Values estimated by a neural network for real and hypothetical materials (not simulated directly)

We ran ML-r²SCAN on Ag5B2PSe5S2 in Pc and found that its electronic contribution to the dielectric constant is 8. When TiSr2Te4 in P21/m is calculated with ML-HSE06, the electronic contribution to the dielectric constant is 6.8. We ran ML-r²SCAN and r²SCAN+rVV10 on CdCaP2Se6 in R3 and found that its electronic contribution to the dielectric constant is 6.3. We ran ML-HSE06 on H38C29N4O8 in P-1 and found that its electronic contribution to the dielectric constant is 2.7. We ran ML-r²SCAN on K2MgZnGa7P9 in C2 and found that its optical dielectric constant calculated with r2SCAN is 8. We ran ML-r²SCAN on Cs3CaGa3Te11Pb4 in P1 and found that its electronic contribution to the dielectric constant is 7.8. When Ca2AlSi2AgSe4S4 in R3m is calculated with ML-HSE06, the electronic contribution to the dielectric constant is 5.0. We ran ML-r²SCAN on Hf2Zn3O7 in Cmc21 and found that its electronic contribution to the dielectric constant is 4.4.